ML-HSE06 predicts that TmPaO4 (I41/a) (remark: 4f levels left out) has a predicted band gap of 4.84 eV. ML-GW (G₀W₀@r²SCAN) predicts that Zn₃Y₂O₆ (P1, no. 1) has a predicted band gap of 4.22 eV. ML-HSE06 predicts that Sc₂Si₃O₇ (Pnnm, no. 58) has a predicted band gap of 3.53 eV. ML-HSE06 gives Ti₇GeO₁₆ (Cm, no. 8) a predicted band gap of 3.80 eV. ML-HSE06 predicts that AuCN4 (P-1) has a predicted band gap of 1.79 eV. ML-HSE06 predicts that C₂H₆F₃NOSi (P2₁/c, no. 14) has a predicted band gap of 8.10 eV. ML-HSE06 predicts that CsRbTeF₆ (P3, no. 143) has a predicted band gap of 6.22 eV. ML-HSE06 gives Sr₃Pb(SO₄)₄ (Pm, no. 6) a predicted band gap of 6.56 eV.